Estimates from a network trained on simulations for materials that may not exist

We ran an ML model of a dielectric-dependent hybrid+SOC on β-Al0.25In0.25Ga1.5O3/β-Al0.75Ga1.25O3 on β-AlIn0.5Ga0.5O3(−201) (remark: this method failed a lab check) and found that its hole barrier from the first layer into the second is 0.2 eV.
When Na3Ni(RuO3)(PO4) (P2_1/m) is calculated with ML-r2SCAN+U, the hole mass is 10 m_e.